Machine-learning estimates, not calculations

Calculations on hexagonal Nb$_2$AlC(10$\bar{1}$0) with a cubic Fe(100) overlayer with estimated r2SCAN+rVV10 yield an interfacial work of separation of 2.83 J m-2.

Calculations on R-3m PtCoO2(0001) on I4/mmm Hf3Te2(001) with estimated r2SCAN+rVV10 yield an interfacial work of separation of 2.31 J m-2.

With estimated r2SCAN+rVV10, we obtain for TiO$_2$(100) [P4$_2$/mnm] with an orthorhombic ThSe$_2$(101) overlayer an interfacial work of separation of 0.86 J m-2.

Calculations on R-3m KSmS2(0001) on P-3m1 SrZn2P2(0001) with estimated r2SCAN+rVV10 yield an interfacial work of separation of 0.34 J m-2.